formula, space group, method, result
SrNiO3, P-3c1, ML-r²SCAN+U and HSE06, electronic permittivity 5.51
BaSr2La2Pb4O10, Immm, ML-r2SCAN, static dielectric constant 32.9